Estimated by a model fitted to DFT

ML-estimated HSE06 gives Sr(Al)–Sr(Al) in wurtzite aluminium nitride a pair binding energy (energy released on pairing) for (Sr(Al)–Sr(Al))⁻ from Sr(Al)⁻ + Sr(Al)⁰ of 0.38 eV.

ML-predicted HSE06 gives Mg(Y)–N(O) in bixbyite yttrium sesquioxide a pair binding energy (energy released on pairing) for (Mg(Y)–N(O))⁴⁺ from Mg(Y)⁰ + N(O)⁴⁺ of 1.93 eV.